Within ML-r²SCAN, hexagonal Rh2Pt6ReV3Ti8 (P-6, #174) is found to have an αs (opaque sample) of 40 %.
tetragonal Cu3MgPr2Ge4 (P-4m2, #115) was studied in ML-r²SCAN, where its αs (opaque sample) equals 44 %.
tetragonal ZnTa5 (P4/mmm, #123) was studied in ML-r²SCAN, where its αs (opaque sample) equals 38 %.
Within ML-r²SCAN, cubic Rh2Hg2AgZn3Ca2O15 (Fm-3m, #225) is found to have an αs (opaque sample) of 71 %.
Within ML-r²SCAN, cubic MgY7 (Fm-3m, #225) is found to have an αs (opaque sample) of 38 %.
Within ML-r2SCAN+rVV10, Ca4GaAs4 (P42/nmc) is found to have an αs (opaque sample) of 71 %.
Within ML-r²SCAN, tetragonal IrCoScSi2 (I-4m2, #119) is found to have an αs (opaque sample) of 45 %.
orthorhombic Sn4Cr3Zn3Mg4 (Immm, #71) was studied in ML-r²SCAN, where its αs (opaque sample) equals 41 %.
Within ML-r²SCAN, tetragonal Si2PtGe (P4/mmm, #123) is found to have an αs (opaque sample) of 40 %.
triclinic Au13ZnMg3Ho (P1, #1) was studied in ML-r²SCAN, where its αs (opaque sample) equals 27 %.
Within ML-r²SCAN, tetragonal MgInAu6 (P4/mmm, #123) is found to have an αs (opaque sample) of 21 %.
Within ML-r²SCAN, Mg5RhAu6 (Immm) is found to have an αs (opaque sample) of 25 %.
Within ML-r²SCAN, cubic MgAu2Y (F-43m, #216) is found to have an αs (opaque sample) of 27 %.
tetragonal Sn4CuNi3Mg2 (P-4m2, #115) was studied in ML-r²SCAN, where its αs (opaque sample) equals 35 %.
monoclinic GaAg6Zr2 (C2/m, #12) was studied in ML-r²SCAN, where its αs (opaque sample) equals 43 %.
Within ML-r²SCAN, tetragonal RuSnZn18La2 (P4/mmm, #123) is found to have an αs (opaque sample) of 33 %.
Within ML-r2SCAN+rVV10, hexagonal SrVGe4SbPd (P-6, #174) is found to have an αs (opaque sample) of 45 %.
orthorhombic AlZnLa2 (Pmc21, #26) was studied in ML-r²SCAN, where its αs (opaque sample) equals 38 %.
Within ML-r²SCAN, rhombohedral Sn3Cu8Ga21Ca32 (R-3m, #166) is found to have an αs (opaque sample) of 42 %.
Within ML-r²SCAN, MnRhZn2 (I4/mmm) is found to have an αs (opaque sample) of 42 %.
rhombohedral Pd3Ni3Zr3Li2Ba6N7 (R3m, #160) was studied in ML-r²SCAN, where its αs (opaque sample) equals 61 %.
Within ML-r²SCAN, Ca2AlCu4Os3 (P4/mbm) is found to have an αs (opaque sample) of 41 %.
Within ML-r²SCAN, tetragonal Al2CrPd9 (P4/mmm, #123) is found to have an αs (opaque sample) of 35 %.
Ca2Ag3Al2 (I41/a) was studied in ML-r²SCAN, where its αs (opaque sample) equals 33 %.